Estimated by a model fitted to DFT

formula & system & method & result \\
\hline
quartz-type GeO2 & Fe on Ge's site next to Mn on Ge's site & ML-estimated HSE06 & binding energy (positive if they attract) (Fe_Ge(-1) + Mn_Ge(0) → Fe_Ge–Mn_Ge(-1)) 0.44 eV \\
cubic BN & indium on the boron site next to a hydrogen atom at an interstitial site & ML-predicted HSE06 & defect-pair binding energy for In_B(0) + H_i(+1) → In_B–H_i(+1) 0.71 eV \\